Estimated by a model fitted to DFT

When a substitutional selenium impurity at the oxygen site neighboring a substitutional silicon impurity at the gallium site (Se_O–Si_Ga) in β-gallium oxide (C2/m, monoclinic) is calculated with ML-estimated DFT-HSE06, the association energy for Se_O^{×} + Si_Ga^{•} -> (Se_O–Si_Ga)^{•} (energy cost of separating the pair) is -0.31 eV.

When As on Ga's site next to Hf on In's site in InGaZnO4 (P2/m) (an ordered alloy) is calculated with ML-estimated DFT-HSE06, the association energy for neutral defects (energy cost of separating the pair) is 0.17 eV.